# Approximate values from a learned model (not simulated directly)

When a film of LaZn4 on CdSe(0001) is calculated with ML-DFT-r2SCAN, the interface energy is -1.06 J/m².
We ran ML-DFT-r2SCAN on Nb4N5 on Si(110), with segregated Sc and found that its interface energy is 0.51 J/m².
We ran ML-DFT-r2SCAN on a film of NbGe2 on ZnTe(001) and found that its interface energy is 1.20 J/m².
We ran ML-DFT-r2SCAN on a film of ScNi2 on AlN(10-10) and found that its interface energy is 1.61 J/m².